Please note that all values here are machine-learned estimates of the indicated method's results, not actual calculations or measurements. Some random noise has been added.

[ML-estimated r2SCAN meta-GGA] The interfacial segregation energy (energy at the preferred interface site, taking the semiconductor interior as zero) for an interface between In (body-centred tetragonal) and Ge(110) containing a single Zn atom replacing Ge (remark: an idealized interface) is -0.5 eV.
Result for the W(110)/Al2SiO5(001) (andalusite type) interface after the addition of an amount of P equivalent to 1/4 ML (remark: not checked against measurements), ML-estimated r2SCAN meta-GGA level, work of adhesion (energy per area to part the interface into relaxed surfaces, leaving the impurity where the energy is lower): 0.8 J m⁻².
ML-estimated r2SCAN meta-GGA | a single Sb atom replacing Si at the interface of Pd (fcc) on SiGe(110) (remark: an idealized interface) | segregation energy (energy change on moving the dopant from inside the semiconductor to its most stable interface site) | about -1.4 eV
Entry for a substitutional ruthenium impurity at the copper site next to a substitutional boron impurity at the copper site in cuprite (Cu₂O): ML-estimated HSE06 hybrid DFT binding energy (positive if they attract) (between neutral defects) = 2.4 eV.
Our ML-estimated HSE06 hybrid DFT estimate of the total binding energy (fully separated minus clustered, neutral charge states throughout) for the vacancy-dopant cluster BiB3V in Si-I is about 4.4 eV.
The interstitial detachment energy (cost of moving the added interstitial far from the cluster, all species neutral) that ML-estimated HSE06 hybrid DFT assigns to diamond-cubic germanium (Fd3̄m) containing an extra W atom between lattice sites attached to a monovacancy with one Sn substituted in its first shell is about 2.7 eV.
For W on Al's site next to interstitial Cu in zinc-blende AlAs (F-43m), the binding energy (positive if they attract) (between neutral defects) expected from ML-estimated HSE06 hybrid DFT is 1.0 eV.
For a system consisting of a pair made of Fe on the Zr site and the Fe interstitial in baddeleyite (ZrO2), the ML-estimated HSE06 hybrid DFT binding energy (positive if they attract) (between neutral defects) is about 5.49 eV.
According to ML-estimated HSE06 hybrid DFT, the sequential binding energy (energy with which the preformed neutral cluster holds one further neutral interstitial) for a single C interstitial attached to the Ga4V cluster in Ge equals 5.2 eV.
System: the carbon–iron complex (C_{i}–Fe_{i}) in zinc blende ZnSe (F-43m, no. 216); functional: ML-estimated HSE06 hybrid DFT; binding energy (positive if they attract) (between neutral defects): 3.78 eV.
ML-estimated r2SCAN meta-GGA predicts the interface segregation energy (lowest-energy interface site minus semiconductor bulk site) for interstitial N at an interface site in the Sn (white tin)/Ge(111) stack (remark: an idealized interface) to be -1.9 eV.
The ML-estimated HSE06 hybrid DFT E_b (positive = bound) for neutral pair from neutral constituents for Ni on Ga's site next to interstitial Cr in β-Ga2O3 (C2/m) is 3.48 eV.
In the ML-estimated HSE06 hybrid DFT description of a complex of an arsenic atom occupying a silicon lattice site and a strontium atom occupying a silicon lattice site (AsSi–SrSi) in 3C-silicon carbide (No. 216), the Eb (neutral pair from neutral constituents, positive = bound) is 1.6 eV.
The E_bind (neutral defects, positive = bound) for a Ga-for-In substitution adjacent to an Ag-for-In substitution (GaIn–AgIn) in bixbyite indium oxide, according to ML-estimated HSE06 hybrid DFT, is -0.14 eV.
Estimated defect-defect binding energy for a single Si atom replacing Se and an added Ru atom on top of the layer in adjacent positions in the MoSe2 monolayer lattice (remark: all defects neutral) (ML-estimated HSE06 hybrid DFT): about 2.2 eV.
As for iron at the silicon position complexed with tungsten at the silicon position in zinc-blende SiGe (F4̄3m, ordered arrangement of the alloy atoms), the association energy (energy released on pairing) for neutral defects with ML-estimated HSE06 hybrid DFT comes out at 0.4 eV.
Modelling an interface holding 7.3 Cr atoms per square nanometre between Pt(111) and LiNbO3(11-20) (lithium niobate type) (remark: not checked against measurements) with ML-estimated r2SCAN meta-GGA, one finds that the separation energy per unit area (after relaxation, impurity kept on the side that minimizes the energy) is 1.71 J m⁻².
Applied to the Mo_i defect attached to a dopant-vacancy complex of composition Sn4V in Ge (remark: all defects neutral), ML-estimated HSE06 hybrid DFT gives the incremental interstitial binding energy as 1.88 eV.
